Estimated by a model fitted to DFT

{"formula": "rock-salt MgO", "sg": "#225", "case": "Cu hopping between interstitial positions, +2 charge state", "xc": "surrogate DFT (r2SCAN)", "migration barrier [eV]": 0.66}
{"formula": "InGaZnO4", "sg": "#10", "case": "Ca–N defect pair (Ca_Ga–N_i), alloy with ordered site occupancy", "xc": "surrogate hybrid DFT (HSE06)", "pairing energy for Ca_Ga′ + N_i• ⇌ (Ca_Ga–N_i)× (positive = bound) [eV]": 0.76}
{"formula": "baddeleyite-type HfO2", "case": "Si–Cr defect pair (Si_Hf–Cr_i)", "xc": "estimated hybrid DFT (HSE06)", "remark": "shallow levels aren't counted", "(0/−1) level relative to the valence band maximum [eV]": 4.55}
{"formula": "BN", "sg": "#216", "case": "As–O defect pair (As_B–O_i)", "xc": "ML-hybrid DFT (HSE06)", "remark": "shallow levels aren't counted", "(0/−1) level relative to the valence band maximum [eV]": 4.99}
{"formula": "HfZrO4", "sg": "#7", "case": "Ge–Ta defect pair (Ge_Zr–Ta_Hf), alloy with ordered site occupancy", "xc": "ML-hybrid DFT (HSE06)", "pairing energy for Ge_Zr• + Ta_Hf• ⇌ (Ge_Zr–Ta_Hf)•• (positive = bound) [eV]": 0.07}
{"formula": "molybdenite (MoS2)", "sg": "#194", "case": "Se–S defect pair (Se_S–S_i)", "xc": "surrogate hybrid DFT (HSE06)", "pairing energy for neutral defects (positive = bound) [eV]": 0}
{"formula": "β-Ga2O3", "sg": "C2/m", "case": "S on O's site next to interstitial O", "xc": "ML-estimated hybrid DFT (HSE06)", "pairing energy for S_O× + O_i′′ ⇌ (S_O–O_i)′′ (positive = bound) [eV]": 0.48}
{"formula": "bixbyite Y2O3", "case": "Te–H defect pair (Te_O–H_i)", "xc": "ML-estimated hybrid DFT (HSE06)", "pairing energy for neutral defects (positive = bound) [eV]": 0.82}
{"formula": "wurtzite GaN", "sg": "#186", "case": "I–Sn defect pair (I_N–Sn_Ga)", "xc": "surrogate hybrid DFT (HSE06)", "pairing energy for neutral defects (positive = bound) [eV]": 0.06}
{"formula": "tetragonal SnO", "sg": "#129", "case": "W hopping between interstitial positions, +6 charge state", "xc": "estimated DFT (r2SCAN)", "migration barrier [eV]": 1.59}
{"formula": "β-Si3N4", "sg": "P63/m", "case": "interstitial Be next to interstitial N", "xc": "ML-predicted hybrid DFT (HSE06)", "pairing energy for Be_i•• + N_i′ ⇌ (Be_i–N_i)• (positive = bound) [eV]": 3.36}
{"formula": "sphalerite ZnTe", "case": "Mo–Cr defect pair (Mo_Zn–Cr_i)", "xc": "ML-hybrid DFT (HSE06)", "remark": "shallow levels aren't counted", "(+1/0) level relative to the valence band maximum [eV]": 0.91}
{"formula": "C", "sg": "Fd-3m", "case": "Ga on C's site next to Sn on C's site", "xc": "surrogate hybrid DFT (HSE06)", "remark": "shallow levels aren't counted", "(0/−1) level relative to the valence band maximum [eV]": 3.44}
{"formula": "rutile GeO2", "sg": "#136", "case": "W hopping between interstitial positions, +2 charge state", "xc": "estimated DFT (r2SCAN)", "migration barrier [eV]": 1.99}
{"formula": "hexagonal La2O3", "sg": "P-3m1", "case": "Ga on La's site next to Ti on La's site", "xc": "ML-estimated hybrid DFT (HSE06)", "remark": "shallow levels aren't counted", "(−2/−3) level relative to the valence band maximum [eV]": 4.59}
{"formula": "c-Si", "case": "substitutional Sb neighboring the vanadium interstitial", "xc": "ML-hybrid DFT (HSE06)", "pairing energy for Sb_Si• + vanadium_i× + e⁻ ⇌ (Sb_Si–vanadium_i)× (positive = bound) [eV]": 0.34}
{"formula": "rhombohedral LaAlO3", "sg": "R-3c", "case": "Ga on La's site next to interstitial K", "xc": "ML-predicted hybrid DFT (HSE06)", "pairing energy for Ga_La′′ + K_i• ⇌ (Ga_La–K_i)′ (positive = bound) [eV]": 0.93}
{"formula": "ZrN", "sg": "Fm-3m", "case": "Pd migration by the vacancy mechanism, rock-salt, on Zr's site, paired with a vacancy of Zr", "xc": "ML-predicted DFT (r2SCAN)", "migration barrier [eV]": 3.22}
{"formula": "monoclinic ZrO2", "case": "In–Ta defect pair (In_Zr–Ta_Zr)", "xc": "estimated hybrid DFT (HSE06)", "remark": "shallow levels aren't counted", "(0/−1) level relative to the valence band maximum [eV]": 4.79}
{"formula": "corundum (Al2O3)", "case": "N–Li defect pair (N_O–Li_i)", "xc": "ML-predicted hybrid DFT (HSE06)", "remark": "shallow levels aren't counted", "(+2/+1) level relative to the valence band maximum [eV]": 0.95}
{"formula": "cubic BAs", "sg": "#216", "case": "Ag–Cr defect pair (Ag_B–Cr_i)", "xc": "ML-predicted hybrid DFT (HSE06)", "pairing energy for neutral defects (positive = bound) [eV]": 1.74}
{"formula": "cubic In2O3", "case": "Sr–vacancy defect pair (Sr_In–V_O)", "xc": "ML-predicted hybrid DFT (HSE06)", "remark": "shallow levels aren't counted", "(+2/+1) level relative to the valence band maximum [eV]": 0.09}
{"formula": "diamond-cubic Ge", "sg": "#227", "case": "Ni hopping between interstitial positions, +1 charge state", "xc": "ML-predicted DFT (r2SCAN)", "migration barrier [eV]": 0.16}
{"formula": "wurtzite ZnO", "sg": "#186", "case": "Cr hopping between interstitial positions, +1 charge state", "xc": "ML-estimated DFT (r2SCAN)", "migration barrier [eV]": 0.65}
{"formula": "wurtzite AlN", "sg": "P63mc", "case": "Ga on Al's site next to Sn on Al's site", "xc": "surrogate hybrid DFT (HSE06)", "remark": "shallow levels aren't counted", "(+1/−1) level relative to the valence band maximum [eV]": 4.49}
{"formula": "2H-WS2", "sg": "#194", "case": "Al–C defect pair (Al_W–C_i)", "xc": "ML-hybrid DFT (HSE06)", "pairing energy for neutral defects (positive = bound) [eV]": 3.4}
{"formula": "CuAu-I ordered InGaAs2", "sg": "P-4m2", "case": "Sc on Ga's site next to Ta on Ga's site, an ordered alloy", "xc": "estimated hybrid DFT (HSE06)", "pairing energy for neutral defects (positive = bound) [eV]": 0.07}
{"formula": "zinc-blende GaAs", "sg": "#216", "case": "La–Si defect pair (La_Ga–Si_As)", "xc": "estimated hybrid DFT (HSE06)", "pairing energy for n-type limit, EF = Ec (positive = bound) [eV]": -0.08}
{"formula": "fcc Cu", "sg": "#225", "case": "diffusion of Cu-site Se via Cu vacancies", "xc": "estimated DFT (r2SCAN)", "migration barrier [eV]": 0.86}
{"formula": "4H-SiC", "sg": "#186", "case": "C–Zn defect pair (C_Si–Zn_C)", "xc": "estimated hybrid DFT (HSE06)", "remark": "shallow levels aren't counted", "(−1/−2) level relative to the valence band maximum [eV]": 2.14}
{"formula": "zinc-blende InP", "sg": "#216", "case": "F–K defect pair (F_P–K_i)", "xc": "surrogate hybrid DFT (HSE06)", "remark": "shallow levels aren't counted", "(+1/0) level's depth below the conduction band minimum [eV]": 0.02}
{"formula": "alpha-quartz SiO2", "case": "K–vacancy defect pair (K_Si–V_Si)", "xc": "ML-estimated hybrid DFT (HSE06)", "remark": "shallow levels aren't counted", "(−1/−2) level relative to the valence band maximum [eV]": 3.69}